Predictions of a model fitted to DFT for materials that may not exist:

Task: estimate the ML-r²SCAN with hybrid band edges result for amorphous Al0.7Sm0.3O1.5 on GaN (remark: a learned potential made the glass; this method failed a lab check; 4f levels left out).
Answer: CBO (Al0.7Sm0.3O1.5 minus GaN) 2.14 eV

Task: estimate the ML-DFT-r2SCAN result for Ca3SiO5 (space group P212121) (at 300 K).
Answer: lattice thermal conductivity κ_pure of isotopically pure material 2.71 W/m·K